Estimates, from a fitted model

Columns: ML-estimated forbidden gap [eV]; ML-estimated Young's modulus [gigapascals]; ML-estimated thermal conductivity [W/(m K)]; ML-estimated Debye temperature [kelvins]; ML-estimated formation enthalpy [eV/atom]
Bi2Mo0.97S0.03O6: 2.54 94 1.96 292 -1.7
P0.9As0.1Se: 2.21 22.7 1.44 177 -0.12
Ca0.7La1.3CoO4: 1.68 167 2.62 413 -2.9
B3GeNaO7: 5.49 91 3.97 522 -2.5
LiSb0.9Bi0.1S2: 1.26 41.4 1.26 242 -0.75
Fe1.8Co0.2O3: 2.05 203 8.4 568 -1.7
InSb0.95As0.05: 0.16 55 7.6 208 -0.16
AgBi0.95Er0.05Se2: 0.49 47.5 0.479 170 -0.32
K2SnTe4Cd: 1.35 24.1 0.64 143 -0.72
CSSi2: 2.19 104 39.0 464 -0.42
CdLiNaTe2: 1.86 28.2 0.79 172 -0.8
DyS4Sb: 1.85 55 1.48 244 -1.1
AgFe4NaO19Ti6: 1.99 193 3.20 568 -2.6
In0.25Al0.75Sb: 1.45 69 9.2 266 -0.22
VB2Pb2IO10: 2.80 63 1.16 282 -1.8
Gd0.24Sc1.76Se3: 1.23 83 1.54 284 -1.9